{"formula": "MnSnS3", "sg": "P-31m", "xc": "ML-r2SCAN+rVV10", "formation energy per atom [eV atom⁻¹]": -0.6}
{"formula": "InO (indium monoxide)", "sg": "Cccm", "xc": "ML-r2SCAN", "formation energy per atom [eV atom⁻¹]": -1.5}
{"formula": "C12H13IN2O4", "sg": "P21", "xc": "ML-r2SCAN+rVV10", "formation energy per atom [eV atom⁻¹]": -0.2}
{"formula": "Ni2HfO4", "sg": "P21", "xc": "ML-r2SCAN", "formation energy per atom [eV atom⁻¹]": -2.2}
{"formula": "Ru2OsO6", "sg": "P42/mnm", "xc": "ML-r2SCAN", "formation energy per atom [eV atom⁻¹]": -1.2}
{"formula": "Ru9P8", "sg": "Cmme", "xc": "ML-r2SCAN", "formation energy per atom [eV atom⁻¹]": -0.5}
{"formula": "Mg3Sr8ZnTe12", "sg": "P1", "xc": "ML-HSEsol", "formation energy per atom [eV atom⁻¹]": -1.6}
{"formula": "LaMg2Ni4", "sg": "P3m1", "xc": "ML-r2SCAN", "formation energy per atom [eV atom⁻¹]": -0.2}
{"formula": "Ni2Zn3Ge", "sg": "P4/mnc", "xc": "ML-r2SCAN", "formation energy per atom [eV atom⁻¹]": -0.2}
{"formula": "PtAlSb", "sg": "F-43m", "xc": "ML-r2SCAN", "formation energy per atom [eV atom⁻¹]": -0.6}
{"formula": "Y2Ir2Zn15", "sg": "R-3m", "xc": "ML-r2SCAN", "formation energy per atom [eV atom⁻¹]": -0.3}
{"formula": "Ag14Po9S3", "sg": "C2/m", "xc": "ML-r2SCAN", "formation energy per atom [eV atom⁻¹]": 0.0}